Estimated by a model fitted to DFT

Calculations on trigonal silicon ditelluride (0001) deposited on hexagonal vanadium phosphide (10-10) with ML-estimated r²SCAN+rVV10 yield a work of separation of 0.56 J/m². With ML-estimated r²SCAN+rVV10, we obtain for monoclinic Ta2Se3(10-1) deposited on tetragonal Gd2BiO2(101) a work of separation of 0.72 J/m². With ML-estimated r²SCAN+rVV10, we obtain for hexagonal YCu5(0001) deposited on cubic chromium(100) a work of separation of 2.81 J/m². With ML-estimated r²SCAN+rVV10, we obtain for a film of iridium(001) on B-terminated hafnium diboride (0001) (aluminium diboride type) (remark: this method has passed no lab check, and failed one on pairs that react) a work of separation of 5.4 J/m². With ML-estimated r²SCAN+rVV10, we obtain for La(001) on Pb-ended PbTiO3(100) (tetragonal perovskite structure) (remark: this method failed a lab check: a work of adhesion's change between two substrates) a work of separation of 1.57 J/m². Calculations on orthorhombic gallium(111) deposited on cubic copper(111) with ML-estimated r²SCAN+rVV10 yield a work of separation of 2.49 J/m². With ML-estimated r²SCAN+rVV10, we obtain for cubic copper(100) deposited on hexagonal SrPd5(0001) a work of separation of 3.53 J/m². Calculations on hexagonal osmium(0001) deposited on tetragonal Gd2BiO2(101) with ML-estimated r²SCAN+rVV10 yield a work of separation of 2.17 J/m². With ML-estimated r²SCAN+rVV10, we obtain for a film of zinc(0001) on dimolybdenum carbide (111) (ζ-Fe2N type) (remark: this method has passed no lab check, and failed one on pairs that react) a work of separation of 2.63 J/m². With ML-estimated r²SCAN+rVV10, we obtain for rhombohedral PtCoO2(0001) deposited on tetragonal tetrapalladium sulfide (110) a work of separation of 4.61 J/m². With ML-estimated r²SCAN+rVV10, we obtain for a film of calcium(001) on lanthanum phosphate (001) (monazite type) (remark: this method failed a lab check: a work of adhesion's change between two substrates) a work of separation of 0.98 J/m². With ML-estimated r²SCAN+rVV10, we obtain for P63/mmc Ho(0001) on I4/mcm Hf2Ge(112) a work of separation of 3.1 J/m². Calculations on Pm-3m PrCd(100) on P6222 NbGe2(10-11) with ML-estimated r²SCAN+rVV10 yield a work of separation of 2.88 J/m². With ML-estimated r²SCAN+rVV10, we obtain for I41/amd Mo2N(100) on P4/nmm LaOCl(001) (remark: this method failed a lab check: work of separation) a work of separation of 0.7 J/m². Calculations on cubic ZrRh3(100) deposited on tetragonal MnIr(112) with ML-estimated r²SCAN+rVV10 yield a work of separation of 4.54 J/m². With ML-estimated r²SCAN+rVV10, we obtain for P-3m1 Ta2C(01-11) on I4/mmm NbPd3(101) a work of separation of 4.01 J/m².